Task: estimate the ML-r²SCAN with HSE06 band edges result for v_{Ir} in RaIr4S8 (C2/m, monoclinic) (in the growth that favours it most) (remark: further charges may be stable).
Answer: defect formation energy at the valence band maximum (q = 0) 2.41 eV

Q: What does ML-r²SCAN+rVV10 with HSE06 band edges give for P_{As} in ZnSiAsP (I212121, orthorhombic) (in the growth that favours it most) (remark: further charges may be stable)?
A: The defect formation energy at the valence band maximum (q = 0) is -0.03 eV.

Q: What does ML-r²SCAN with HSE06 band edges give for Ni_{F} in LiSbF6 (R-3, rhombohedral) (in the growth that favours it most) (remark: further charges may be stable)?
A: The defect formation energy at the valence band maximum (q = 0) is 2.05 eV.

Task: estimate the ML-r²SCAN+rVV10 with HSE06 band edges result for interstitial O in AlAsO4 (P-42c) (in the growth that favours it most) (remark: further charges may be stable).
Answer: defect formation energy at the valence band maximum (q = 0) 3.37 eV

Task: estimate the ML-r²SCAN with HSE06 band edges result for S_{Bi} in Hf2RuPdBi2 (I-42d, tetragonal) (in the growth that favours it most) (remark: further charges may be stable).
Answer: defect formation energy at the valence band maximum (q = 0) 2.93 eV

Q: What does ML-r²SCAN with HSE06 band edges give for Y vacancy in Y3TaS7 (C2221) (in the growth that favours it most) (remark: further charges may be stable)?
A: The defect formation energy at the valence band maximum (q = 0) is 2.73 eV.

Task: estimate the ML-r²SCAN with HSE06 band edges result for Pt_{i} in Li5Pt2H9 (I4/mcm, tetragonal) (in the growth that favours it most) (remark: further charges may be stable).
Answer: defect formation energy at the valence band maximum (q = 0) 2.79 eV

Q: What does ML-r²SCAN with HSE06 band edges give for F_{i} in Suzuki phase Li6MgF8 (in the growth that favours it most) (remark: further charges may be stable)?
A: The defect formation energy at the valence band maximum (q = 0) is 2.39 eV.

Q: What does ML-r²SCAN with HSE06 band edges give for Cl_{Te} in Nb3Sb2Te5 (I-43m, cubic) (in the growth that favours it most) (remark: further charges may be stable)?
A: The defect formation energy at the valence band maximum (q = 0) is 1.76 eV.

Task: estimate the ML-r²SCAN+rVV10 with HSE06 band edges result for Al on Mg's site in MgHgCd2S4 (I-42m) (in the growth that favours it most) (remark: further charges may be stable).
Answer: defect formation energy at the valence band maximum (q = 0) 0.66 eV

Q: What does ML-r²SCAN with HSE06 band edges give for Al_{Zn} in CuZn2InS4 (I-42m, tetragonal) (in the growth that favours it most) (remark: further charges may be stable)?
A: The defect formation energy at the valence band maximum (q = 0) is 1.10 eV.

Q: What does ML-r²SCAN with HSE06 band edges give for a substitutional vanadium impurity at the terbium site in Tb2Ti2O5S2 (I4/mmm, tetragonal) (in the growth that favours it most) (remark: further charges may be stable)?
A: The defect formation energy at the valence band maximum (q = 0) is 1.51 eV.

Q: What does ML-r²SCAN with HSE06 band edges give for F_{O} in AlNbO4 (C2/m, monoclinic) (in the growth that favours it most) (remark: further charges may be stable)?
A: The defect formation energy at the valence band maximum (q = 0) is 0.91 eV.

Task: estimate the ML-r²SCAN with HSE06 band edges result for O_{P} in Ga8As7P (F-43m, cubic) (in the growth that favours it most) (remark: further charges may be stable).
Answer: defect formation energy at the valence band maximum (q = 0) 2.62 eV

Task: estimate the ML-r²SCAN with HSE06 band edges result for Tb_{Zn} in MgZnO2 (Pmc21, orthorhombic) (in the growth that favours it most) (remark: further charges may be stable).
Answer: defect formation energy at the valence band maximum (q = 0) 1.92 eV

Q: What does ML-r²SCAN+rVV10 with HSE06 band edges give for N_{Se} in GeSe2 (P21/c, monoclinic) (in the growth that favours it most) (remark: further charges may be stable)?
A: The defect formation energy at the valence band maximum (q = 0) is 2.87 eV.